At the ML-r2SCAN meta-GGA level, Ba8IAu4 (Cm) shows a spectral reflectance R(λ) at 550 nm of 55.5 %.
According to ML-r2SCAN+rVV10, Cd4Hg2Te3Se3 (P-3) has a C12 of 38 GPa.
At the ML-r2SCAN meta-GGA level, Ni2AuS4 (C2/m) shows a Pugh's ductility index (B/G) of 3.21.
At the ML-r2SCAN meta-GGA level, MnCuZn (P63/mmc) shows a spectral reflectance R(λ) at 450 nm of 50.2 %.